F-43m AlAs(110) on I-42d CuBS2(101) was studied in ML-r²SCAN+rVV10 with HSE06 band edges, where its valence offset (film less substrate) equals 0.14 eV.
Within ML-r²SCAN+rVV10 with HSE06 band edges, the MgH2(110) (P42/mnm)/SiC2N4(111) (Pn-3m) heterointerface is found to have a valence offset (film less substrate) of 0.06 eV.